Surrogate-model predictions

According to ML-r2SCAN+rVV10, tetragonal Cu2S(100) covered by cubic Ge(110) has a work of separation of 1.16 J/m².
At the ML-r2SCAN+rVV10 level, Cmcm HfGe2(010) on I41/a CaMoO4(101) (remark: this method failed a lab check: work of separation) shows a work of separation of 0.94 J/m².
According to ML-r2SCAN+rVV10, cubic Ti3InN(111) covered by cubic YZn(111) has a work of separation of 2.67 J/m².
According to ML-r2SCAN+rVV10, cubic NbIr3(110) covered by rhombohedral NiS(10-11) has a work of separation of 3.02 J/m².
According to ML-r2SCAN+rVV10, cubic Cr(100) covered by cubic VH2(111) has a work of separation of 3.11 J/m².
According to ML-r2SCAN+rVV10, Pm-3m VIr3(110) on Pm-3m VTc(110) has a work of separation of 5.57 J/m².
At the ML-r2SCAN+rVV10 level, cubic LaSe(100) covered by cubic ThSe(100) shows a work of separation of 1.46 J/m².
According to ML-r2SCAN+rVV10, hexagonal Tc(10-10) covered by cubic TmTl(110) has a work of separation of 3.28 J/m².
According to ML-r2SCAN+rVV10, R-3 Y6WO12(01-12) on R-3m AgScO2(01-12) has a work of separation of 1.37 J/m².
According to ML-r2SCAN+rVV10, Pnnm CrB4(101) on Pm-3n Nb3Te(100) has a work of separation of 4.29 J/m².
According to ML-r2SCAN+rVV10, cubic FeCo(110) covered by cubic TbZn(110) has a work of separation of 3.43 J/m².
According to ML-r2SCAN+rVV10, cubic PrMg(110) covered by cubic Ag(110) has a work of separation of 1.96 J/m².